Estimates for ideal, clean interfaces

When YH$_2$(111) on CoF$_2$(110) is calculated with estimated r²SCAN+rVV10 (remark: this method failed a lab check: work of separation), the work of separation is 1.27 J/m².

When KMgH$_3$(110) on Na$_3$AgO$_2$(110) is calculated with estimated r²SCAN+rVV10, the work of separation is 0.74 J/m².

We ran estimated r²SCAN+rVV10 on Ni$_5$Ge$_3$(100) on hexagonal NbN(10$\bar{1}$0) and found that its work of separation is 2.45 J/m².

When HfMo$_2$(111) on tetragonal GeO$_2$(101) is calculated with estimated r²SCAN+rVV10 (remark: this method failed a lab check: work of separation), the work of separation is 5.34 J/m².

We ran estimated r²SCAN+rVV10 on Zr$_3$O(10$\bar{1}$1) on NdZn(110) and found that its work of separation is 2.54 J/m².

We ran estimated r²SCAN+rVV10 on Ti$_2$AlC(0001) on NaHF$_2$(01$\bar{1}$2) (remark: this method failed a lab check: work of separation) and found that its work of separation is 1.39 J/m².

We ran estimated r²SCAN+rVV10 on CrSb(10$\bar{1}$0) on LaCu$_2$(10$\bar{1}$1) and found that its work of separation is 1.88 J/m².

We ran estimated r²SCAN+rVV10 on Mo$_3$Si(100) on Zr$_3$Ge(100) and found that its work of separation is 4.11 J/m².

We ran estimated r²SCAN+rVV10 on ZrRh$_3$(110) on ZrRu(100) and found that its work of separation is 5.1 J/m².

We ran estimated r²SCAN+rVV10 on Tb(10$\bar{1}$1) on AlInN$_2$(010) [wurtzite (10-10)] (remark: this method failed a lab check: work of separation) and found that its work of separation is 3.15 J/m².

When Pd(100) on Ni$_2$Si(101) is calculated with estimated r²SCAN+rVV10, the work of separation is 4.12 J/m².

We ran estimated r²SCAN+rVV10 on Al$_4$CO$_4$(110) on B$_6$O(0001) and found that its work of separation is 2.12 J/m².